Machine-learning estimates, not calculations

{"compound": "hafnon, HfSiO4", "system": "Sr on Hf's site next to Zn on Hf's site", "method": "surrogate HSE06", "binding energy (positive if they attract) (Sr_Hf(-1) + Zn_Hf(-1) → Sr_Hf–Zn_Hf(-2)) [eV]": 0.9}
{"compound": "β-Ga2O3", "system": "complex of sodium substituting for gallium and tin at a gallium site", "method": "surrogate HSE06", "binding energy (positive if they attract) (Na_Ga(-1) + Sn_Ga(+1) → Na_Ga–Sn_Ga(0)) [eV]": 0.52}